These calculated values have been blurred a little, so none is exact

GaP, +2 state of the Si interstitial, zinc-blende / approximate r2SCAN / migration barrier (in all three dimensions): 0.56 eV
polar orthorhombic HfO2, Pd_i^+2 / approximate HSE06 / hopping barrier for long-range diffusion (along [0 0 1]): 1.6 eV
GaAs [F-43m], migration of interstitial tin, zinc-blende, charge 0 / approximate HSE06 (remark: The lowest form's or the saddle's largest moves, in the smaller cell and then in HSE06, add up to over 0.8 Å, so HSE06's value is less sure) / hopping barrier for long-range diffusion (in all three dimensions): 1.18 eV